Estimated by a model fitted to DFT

Formula; Functional; Remark; Work of separation [J m⁻²]
Fm-3m Cu(100) on Pm-3m Ca3SnO(100); estimated r2SCAN+rVV10; this method failed a lab check: work of separation; 1.19
chromium monoboride (021) grown on LaMg2(110); estimated r2SCAN+rVV10; -; 3.92
FeNi3(110) grown on vanadium(110); estimated r2SCAN+rVV10; -; 5.52
ScPt(111) grown on tin dioxide (100); estimated r2SCAN+rVV10; this method failed a lab check: work of separation; 2.68